- Fe₅CoNi₄ (space group P4/m, tetragonal): ML-r2SCAN crystallographic density Dx 8.46 g/cm3
- Sr₂Na₃P₄ (space group Ibam, orthorhombic): ML-r2SCAN crystallographic density Dx 2.79 g/cm3
- Ca₁₂YMg₂Ga₄Ag₂ (space group I4/mmm, tetragonal): ML-r2SCAN crystallographic density Dx 2.96 g/cm3
- V₆Mo₅Ir (space group Immm, orthorhombic): ML-r2SCAN crystallographic density Dx 9.5 g/cm3